ML-DFT (r2SCAN) predicts that Mg2ZrNi2 (No. 71) has an interband ε2 (0.5 eV) of 55.